Estimates from a network trained on simulations:

tetragonal Ba2Cu4GeSi3 (P-4m2) by ML-r²SCAN -> interband ε2 (1.5 eV) 14.7
Y6Al2Bi (Immm) by ML-r²SCAN+rVV10 -> interband ε2 (1.5 eV) 21.9
Mg5Ga3Sn2Au2 (P-1) by ML-r²SCAN -> interband ε2 (1.5 eV) 32.4
cubic Hf-Al-Cu-Zn compound HfAlCuZn (F-43m) by ML-r²SCAN -> interband ε2 (1.5 eV) 26.5
tetragonal Mn-Pt-Zn compound Mn4Pt15Zn (P4/mmm) by ML-r²SCAN -> interband ε2 (1.5 eV) 28.9
tetragonal La-Mo-Pt compound La2MoPt (P4/mmm) by ML-r²SCAN -> interband ε2 (1.5 eV) 30.6
Sr3Zr4CoGe4 (Immm) by ML-r²SCAN -> interband ε2 (1.5 eV) 15.9
triclinic La-Ti-Al-In compound La2Ti5Al3In (P-1) by ML-r²SCAN -> interband ε2 (1.5 eV) 27.7
monoclinic Ba4Ti3Si2Te6 (P2_1) by ML-r²SCAN+rVV10 -> interband ε2 (1.5 eV) 5.52
tetragonal Zn-Pt-Au compound Zn3Pt3Au10 (I4mm) by ML-r²SCAN -> interband ε2 (1.5 eV) 19.9
orthorhombic Sr-Mg-Al compound Sr4Mg3Al (Pmm2) by ML-r²SCAN -> interband ε2 (1.5 eV) 12.7
monoclinic Nb21V3As8IrPd3 (P2) by ML-r²SCAN -> interband ε2 (1.5 eV) 38.3